Machine-learning estimates, not calculations

formula; symmetry; case; theory; result
zinc blende Si0.5Ge0.5; -; nearest-neighbor C_Si–Re_Ge pair, ordered alloy structure; estimated hybrid DFT (HSE06); association energy (positive = bound) for neutral pair from neutral constituents 0.49 eV
4H-SiC; P63mc; Nb on C's site next to interstitial F; ML-hybrid DFT (HSE06); association energy (positive = bound) for Nb_C[2+] + F_i[1+] ⇌ (Nb_C-F_i)[3+] 0.72 eV
α-quartz SiO2; -; nearest-neighbor Na_i–Na_i pair; estimated hybrid DFT (HSE06); association energy (positive = bound) for Na_i[1+] + Na_i[1+] ⇌ (Na_i-Na_i)[2+] -1.08 eV
beta-Ga2O3; C2/m; C on Ga's site next to a vacancy of Ga; ML-predicted hybrid DFT (HSE06); association energy (positive = bound) for EF = Ev + Eg/2 1.98 eV
hexagonal La2O3; P-3m1; Si on La's site next to interstitial H; ML-estimated hybrid DFT (HSE06); association energy (positive = bound) for Si_La[1-] + H_i[1-] ⇌ (Si_La-H_i)[2-] 0.56 eV
cubic BAs; F-43m; nearest-neighbor Co_i–H_i pair; ML-estimated hybrid DFT (HSE06); association energy (positive = bound) for Co_i[1+] + H_i[1-] ⇌ (Co_i-H_i)[0] 1.26 eV
zinc blende GaAs; -; nearest-neighbor P_Ga–Si_Ga pair; surrogate hybrid DFT (HSE06); association energy (positive = bound) for P_Ga[0] + Si_Ga[1+] ⇌ (P_Ga-Si_Ga)[1+] 0.19 eV
zinc blende GaP; -; nearest-neighbor Be_Ga–Be_Ga pair; ML-hybrid DFT (HSE06); association energy (positive = bound) for neutral pair from neutral constituents -0.4 eV
alpha-Al2O3; R-3c; B on Al's site next to C on O's site; ML-estimated hybrid DFT (HSE06); association energy (positive = bound) for B_Al[0] + C_O[2-] ⇌ (B_Al-C_O)[2-] 1.45 eV
monoclinic HfO2; P21/c; Li on Hf's site next to Mg on Hf's site; ML-hybrid DFT (HSE06); association energy (positive = bound) for Li_Hf[1-] + Mg_Hf[0] ⇌ (Li_Hf-Mg_Hf)[1-] 1.2 eV
HfSiO4; I4_1/amd; nearest-neighbor O_Si–Sr_Hf pair; ML-hybrid DFT (HSE06); association energy (positive = bound) for O_Si[1+] + Sr_Hf[2-] ⇌ (O_Si-Sr_Hf)[1-] 1.74 eV
rutile SnO2; P4_2/mnm; nearest-neighbor Na_Sn–Cl_i pair; surrogate hybrid DFT (HSE06); association energy (positive = bound) for Na_Sn[0] + Cl_i[1+] ⇌ (Na_Sn-Cl_i)[1+] 1.98 eV
ordered Hf0.5Zr0.5O2; Pc; nearest-neighbor P_Zr–V_O pair, ordered alloy structure; surrogate hybrid DFT (HSE06); association energy (positive = bound) for P_Zr[1-] + V_O[1-] ⇌ (P_Zr-V_O)[2-] 1.43 eV
2H-WS2; P63/mmc; Mg on W's site next to a vacancy of W; ML-predicted hybrid DFT (HSE06); association energy (positive = bound) for p-type limit, EF = Ev 2.05 eV
BN; F-43m; nearest-neighbor S_N–K_i pair; surrogate hybrid DFT (HSE06); association energy (positive = bound) for n-type limit, EF = Ec -0.14 eV
wurtzite GaN; P6_3mc; nearest-neighbor Cu_Ga–Sn_Ga pair; ML-predicted hybrid DFT (HSE06); association energy (positive = bound) for neutral pair from neutral constituents 3.02 eV